Machine-learning estimates, not calculations

formula & theory & ideal work of separation [J/m^2] \\
\hline
Ti₃Ge(101)/Mo₅Ge₃(101) & ML-predicted r2SCAN+rVV10 & 4.18 \\
IrSi(011)/Sr₃SnO(100) & ML-predicted r2SCAN+rVV10 & 2.22 \\